Estimated by a model fitted to DFT

According to estimated HSE06, substitutional copper on the hafnium sublattice paired with an yttrium atom occupying a hafnium site in ferroelectric orthorhombic HfO2 has a binding energy when E_F lies at mid-gap of -0.2 eV.